## amorphous Se-Si-Ga (29 at.% Si and 11 at.% Ga, balance Se)
ML-HSE06 results
remark: a learned potential made the glass
predicted bandgap without tail states: 2.70 eV

## ε-GaSe(0001)/cubic calcium selenide (100) interface
ML-r2SCAN+rVV10 with HSE06 band edges results
VBO (film − the substrate): -0.36 eV